Estimates from a network trained on simulations (not calculations)

Calculations on V4Ga3Ge in P4/mmm with ML-r2SCAN yield an intensity reflection coefficient at 450 nm of 49.3 %.
With ML-r2SCAN, we obtain for MnCoSn4 in I4/m an intensity reflection coefficient at 450 nm of 60.1 %.
With ML-r2SCAN, we obtain for Mn3Pt12Ga in P4/mmm an intensity reflection coefficient at 450 nm of 60.9 %.
Calculations on Mn2CrPtN in P4/mmm with ML-r2SCAN yield an intensity reflection coefficient at 450 nm of 47.1 %.
Calculations on Ca2SnMo2 in P4/mbm with ML-r2SCAN yield an intensity reflection coefficient at 450 nm of 51.8 %.
With ML-r2SCAN, we obtain for V2Be3Sn in Cmmm an intensity reflection coefficient at 450 nm of 49.4 %.
With ML-r2SCAN, we obtain for Y3Zr4 in I4/mmm an intensity reflection coefficient at 450 nm of 50.7 %.
With ML-r2SCAN, we obtain for Ti3Nb2V9Pt10 in P2/m an intensity reflection coefficient at 450 nm of 57.5 %.
Calculations on Ni7Sn in Fm-3m with ML-r2SCAN yield an intensity reflection coefficient at 450 nm of 57.5 %.
Calculations on Ba5Co2Ag in I4/mcm with ML-r2SCAN yield an intensity reflection coefficient at 450 nm of 51.5 %.
With ML-r2SCAN, we obtain for Cr2Fe3B2 in Cmmm an intensity reflection coefficient at 450 nm of 55.3 %.
Calculations on Ca3Zn15Ni2Ir4 in Immm with ML-r2SCAN yield an intensity reflection coefficient at 450 nm of 53.3 %.